Machine-learning estimates, not calculations

Task: estimate the surrogate r2SCAN+rVV10 result for P4/mmm FePt(100) on P-3m1 SnSe2(0001) (remark: this method failed a lab check: work of separation).
Answer: ideal work of separation (W_sep) 2.29 J/m2

Task: estimate the surrogate r2SCAN+rVV10 result for a δ-Ni2Si(101)/monoclinic Ba2Bi2O5(10-1) junction (remark: this method failed a lab check: work of separation).
Answer: ideal work of separation (W_sep) 1.2 J/m2